Learned estimates of DFT results (not first-principles results):

1. Zr3Ag2 in R-3m, No. 166, (01-12)-oriented surface: ML-GGA-PBEsol surface energy 1.68 J m⁻²